| Crystal | Space group | Theory | Hole mass (along c) [m_e] |
|---|---|---|---|
| KNa2NpO5 | Immm, orthorhombic | ML-r2SCAN | 3.8 |